{"compound": "junction between InxGa1−xAs (x = 0.75) and InxGa1−xP (x = 0.6875), (001) orientation, at the in-plane lattice constant of In0.875Al0.125As", "method": "ML-HSE06 with spin–orbit coupling", "estimated energy gap of In0.75Ga0.25As [eV]": 0.341}
{"compound": "Fe(110) on a TiSi2(001) (C54 type) substrate", "method": "ML-r2SCAN+rVV10", "remark": "this method failed a lab check", "θ_c [degrees]": 59}
{"compound": "Ni4Zr2MoO4", "space_group": "Immm", "method": "ML-r²SCAN", "estimated electronic band gap E_g with SOC included [eV]": 0.01}
{"compound": "CdGeAsP", "space_group": "I212121", "system": "at 300 K", "method": "ML-r²SCAN", "percentage share of four-phonon interactions in the scattering of heat-conducting phonons": 12.2}
{"compound": "Rb3Ta3O12B2", "space_group": "P31m", "method": "ML-r²SCAN", "electron polaron mass [m_e]": 1.21}
{"compound": "MgV2F12", "space_group": "P-1", "method": "ML-r2SCAN+rVV10 and r2SCAN", "effective LO phonon energy ħω_LO [meV]": 60.1}
{"compound": "InPt6Cr", "space_group": "P4/mmm", "method": "ML-r²SCAN", "ε_2^inter(1 eV)": 42.1}
{"compound": "Al4PdTiY2", "space_group": "Amm2", "method": "ML-r²SCAN", "reflectivity for light of wavelength 550 nm [%]": 53.4}